Estimates for ideal, clean interfaces

{"formula": "CuAu (101) coating on TiAl-terminated antiperovskite-structured Ti₃AlC (001)", "xc": "ML-predicted r²SCAN+rVV10", "remark": "this method has passed no lab check, and failed one on pairs that react", "interfacial work of separation [J/m2]": 2.97}